## Cu3In2GaSe6 (C2), Pt on Cu's site
an ML model of the study of a defect (r2SCAN, against HSE06's band edges) results
remark: further charges may be stable
defect formation energy (DFE) with E$_F$ at the center of the band gap, under defect-favoring growth conditions: 1.71 eV

## amorphous Ga54Si20Se26
an ML model of a learned potential results
ρ: 4.46 g/cc

## monoclinic ZrO$_2$(110) (C2/m, no. 12)
ML-r2SCAN+rVV10 results
E$_{vac}$ − E$_{VBM}$: 7.03 eV

## Gd$_3$NbO$_7$(100) [Cmcm] covered by BaTe(100) [Fm$\bar{3}$m]
ML-r2SCAN+rVV10 with HSE06 band edges results
remark: 4f levels left out
valence band step from Gd$_3$NbO$_7$ to BaTe: 2.44 eV

## monoclinic Nb$_2$MnSi$_2$(112) (C2/m, no. 12)
ML-r2SCAN+rVV10 results
work function Φ: 4.55 eV

## Zn2Ge2As3Sb (C2)
ML-r2SCAN results
average lattice thermal conductivity κ$_L$ at 300 K without isotope scattering (Boltzmann transport equation, r2SCAN): 14.3 W/m·K

## I41/amd HfSiO4(100) on Pm-3m LaAlO3(110)
ML-r2SCAN+rVV10 results
remark: this method failed a lab check
ideal work of separation: 2.47 J m⁻²

## film of Ti(0001) [P6$_3$/mmc] on Na$_2$S(111) [Fm$\bar{3}$m]
ML-r2SCAN+rVV10 with HSE06 band edges results
remark: this method failed a lab check
barrier height Φ$_{Bn}$: 0.05 eV

## orthorhombic Sr$_3$Ge$_2$Si$_2$ (Immm, no. 71)
ML-r2SCAN results
plasma energy: 3.35 eV

## Pd5Tl3 (C2/c)
ML-r2SCAN results
ΔE$_f$: -0.24 eV per atom

## monoclinic BiSe$_2$ (C2/m, no. 12), F incorporated on the Se sublattice ($\mathrm{F_{Se}}$)
ML-HSE06 results
remark: further charges may be stable
ε(1+/0) − E$_v$: 1.05 eV

## cubic Na$_3$In$_3$Au$_5$(310) (P$\bar{4}$3m, no. 215)
ML-r2SCAN+rVV10 results
work function Φ: 3.44 eV

## cubic HfPdNb$_4$ (F$\bar{4}$3m, no. 216)
ML-r2SCAN results
bulk elastic modulus: 172 GPa

## orthorhombic K$_3$TlNbO$_3$F$_3$ (Amm2, no. 38)
ML-r2SCAN+rVV10 results
effective mass of holes: 1.22 m₀

## InGaP$_2$–a-Ge$_{0.9}$Sc$_{0.1}$O$_{1.95}$ interface
ML-r2SCAN with hybrid band edges results
remark: a learned potential made the glass; this method failed a lab check
conduction band step from InGaP$_2$ to Ge$_{0.9}$Sc$_{0.1}$O$_{1.95}$: 0.98 eV

## orthorhombic TlCoRhO$_4$(031) (Pmmn, no. 59)
ML-r2SCAN results
work function Φ: 4.96 eV

## monoclinic V$_2$Ni$_8$Ge (Pm, no. 6)
ML-r2SCAN results
resistivity ρ at 300 K: 66 micro-ohm cm

## MgS/In0.75Ga0.25P on GaAs(001)
ML-HSE06 + spin-orbit coupling results
remark: this method failed a lab check
valence band step from In$_{0.75}$Ga$_{0.25}$P to MgS: -2.14 eV

## non-crystalline SiO$_2$–P$_2$O$_5$–Al$_2$O$_3$ (71 mol% SiO$_2$, 16.8 mol% P$_2$O$_5$, 12.3 mol% Al$_2$O$_3$)
ML-r2SCAN results
remark: a learned potential made the glass
static relative permittivity: 4.18

## tetragonal MnTm(AsO$_4$)$_2$ (I$\bar{4}$m2, no. 119)
ML-r2SCAN+U results
effective mass of holes: 4.4 m₀

## non-crystalline Mo$_{32}$Sb$_{68}$ (at.%, 2.484 g/cc)
ML-r2SCAN+rVV10 results
remark: a learned potential made the glass
formation energy relative to the pure elements: 0.15 eV per atom

## Ti(0001) on YAlO3(001) (orthorhombic perovskite structure)
ML-r2SCAN+rVV10 with HSE06 band edges results
barrier height Φ$_{Bn}$: 2.54 eV

## Hf5TaOs4 (P4/mmm)
ML-r2SCAN results
plasma energy: 4.11 eV

## orthorhombic KLiHfSe$_3$ (Cmcm, no. 63)
ML-r2SCAN+rVV10 results
CBM effective mass: 0.57 m₀

## Fe(110) on top of LaScO$_3$(100)
ML-r2SCAN+rVV10 results
remark: this method failed a lab check
ideal work of separation: 1.80 J m⁻²

## Ac3Tl2Al3O12 (Ia-3d)
ML-r2SCAN results
estimated band gap: 2.44 eV

## monoclinic RaAs$_2$O$_4$ (C2, no. 5)
ML-r2SCAN and r2SCAN+rVV10 results
ε$_s$: 8.2

## monoclinic Al$_6$SiTe$_6$I$_3$Br$_7$ (Cc, no. 9)
ML-r2SCAN+rVV10 results
CBM effective mass: 1.00 m₀

## orthorhombic HoScZn(101) (Pnma, no. 62)
ML-PBEsol results
work function Φ: 3.30 eV

## Sr2ScWO6 (P21/c)
ML-r2SCAN+U results
bulk elastic modulus: 164 GPa

## rhombohedral MgTiO$_3$ (R3c, no. 161), Ti-site vacancy ($\mathrm{V_{Ti}}$)
ML-r2SCAN with HSE06 band edges results
remark: further charges may be stable
ε(1+/0) − E$_v$: 1.78 eV

## Sc$_3$Y/a-HfO$_2$ interface
ML-r2SCAN results
remark: a learned potential made the glass
ideal work of separation with unrelaxed surfaces: 4.25 J m⁻²